1. melt-quenched amorphous Sb–Se–S (22 at.% Sb, 44 at.% Se and 34 at.% S): ML-r2SCAN with HSE06's shift (remark: a learned potential made the glass; this method failed a lab check) estimated Tauc gap 1.38 eV
2. melt-quenched amorphous Ge–Te–Se–S (39 at.% Ge, 14 at.% Te, 26 at.% Se and 21 at.% S): ML-r2SCAN with HSE06's shift (remark: a learned potential made the glass; this method failed a lab check) estimated Tauc gap 1.07 eV
3. melt-quenched amorphous Si$_{0.65}$Ge$_{0.26}$Al$_{0.09}$O$_x$: ML-r2SCAN with HSE06's shift (remark: a learned potential made the glass; this method failed a lab check) estimated Tauc gap 5.78 eV
4. melt-quenched amorphous Ca$_{0.69}$B$_{0.31}$O$_x$: ML-r2SCAN with HSE06's shift (remark: a learned potential made the glass; this method failed a lab check) estimated Tauc gap 5.52 eV
5. amorphous Hf64Ag24La12 oxide: ML-r2SCAN with HSE06's shift (remark: a learned potential made the glass; this method failed a lab check) estimated Tauc gap 4.27 eV
6. melt-quenched amorphous Si$_{0.46}$B$_{0.23}$Na$_{0.17}$Zr$_{0.14}$O$_x$: ML-r2SCAN with HSE06's shift (remark: a learned potential made the glass; this method failed a lab check) estimated Tauc gap 6.02 eV
7. melt-quenched amorphous Sn$_{0.73}$Ga$_{0.2}$Zn$_{0.07}$O$_x$: ML-r2SCAN with HSE06's shift (remark: a learned potential made the glass; this method failed a lab check) estimated Tauc gap 2.29 eV
8. amorphous Si87Ni13 oxynitride with 83% N: ML-r2SCAN with HSE06's shift (remark: a learned potential made the glass; this method failed a lab check) estimated Tauc gap 3.87 eV